Estimated by a model fitted to DFT

ML-predicted HSE06 predicts that K occupying one Hf site in the first coordination shell of N substituting for O in monoclinic HfO2 has a binding energy of the pair in charge state 0 of 3.19 eV.

ML-r2SCAN gives Re migration by the vacancy mechanism in SiC (space group F-43m) (3C, on C's site, paired with a vacancy of C, charge -2) a long-range migration barrier of 4.04 eV.